Rough figures, taken from calculations and perturbed at random.

The metastable double acceptor level (-2/-1) above Ev that approximate hybrid DFT (HSE06) assigns to a F interstitial paired with a Mg-on-Hf substitution (F_i–Mg_Hf) in monoclinic HfO2 (P21/c) (remark: Mg_Hf–F_i(-1) can rearrange into a lower defect; Mg_Hf–F_i can rearrange into a lower defect) is about 2.50 eV.
Approximate r2SCAN (Ansatz, on VASP's structure, cells: 2) | the S-doped a-Ti0.50Si0.50/Si contact (sample 1, dopant on Si site 2 in the film, coordination 5 Ti + 3 Si) | electron SBH shift | about 0.10 eV
In this work, the ΔG_seg (bulk → GB) for a solid solution of beryllium in gold at a temperature of 800 K at the approximate DFT (r2SCAN) level is about -0.47 eV.
At the approximate DFT (r2SCAN) level, the E_rel (lowest found at r = 4.81 Å, q = -1, zero at the nearest pair) for a Se-site vacancy paired with a Nb-on-W substitution (V_Se–Nb_W) in 2H-WSe2 (P63/mmc) is -0.22 eV.
The predicted Ec − EF at the interface for 6H-SiC(0001) covered by ScRu (remark: this method failed its lab check), using approximate r2SCAN with HSE06 band edges, is 0.7 eV.
The short answer is that the approximate hybrid DFT (HSE06) three-dimensional migration energy for P migration by the interstitial mechanism in Al2O3 (R-3c, corundum, charge -1) is about 0.72 eV.
The table lists the approximate hybrid DFT (HSE06) metastable double donor level (+1/+2) below Ec for an O-site vacancy paired with a F-on-O substitution (V_O–F_O) in zircon-type ZrSiO4 as 3.96 eV.
The approximate r2SCAN+rVV10 with HSE06 band edges value of the conduction band discontinuity ΔEc (positive if higher in GaSe) for GaSe on PbBi2Te4 is 1.58 eV.
When O_N at the Al0.25Ga0.75N/GaN(0001) interface (2.85 x 10^14 cm^-2) is treated with approximate DFT (r2SCAN), the energy difference ΔE when replacing N in the fourth GaN atomic layer, measured from the main interface site is 0.04 eV.
The conduction band discontinuity ΔEc (positive if higher in β-Al0.25In0.25Ga1.5O3) for β-Al1.5In0.5O3/β-Al0.25In0.25Ga1.5O3 on β-Al0.25In0.25Ga1.5O3(010), according to approximate dielectric-dependent hybrid with spin–orbit coupling, is about -0.80 eV.
Approximate DFT (r2SCAN) Q (diffusion) for Cu migration by the vacancy mechanism in Au (Fm-3m, fcc, on Au's site, paired with a vacancy of Au): 0.78 eV.
Here the Em along [0 0 1] for Zr diffusing interstitially in α-quartz GeO2 (+2 charge state) (remark: At the highest saddle the closed shell isn't the lowest electronic state) is given by approximate hybrid DFT (HSE06) as 2.42 eV.
When a film of monoclinic TaAs2(20-1) on cubic PrN(100) (remark: this method failed a lab check: a barrier's change between two metals on one substrate; 4f levels left out) is treated with approximate r2SCAN+rVV10 with HSE06 band edges, the Ec − EF at the interface is -0.27 eV.
If approximate DFT (r2SCAN) is used for the Ga self-interstitial paired with a N-on-O substitution (Ga_i–N_O) in β-Ga2O3 (C2/m) (remark: N_O–Ga_i(+4) may not be converged), the resulting metastable transition level (+3/+4) above Ev is -0.09 eV.
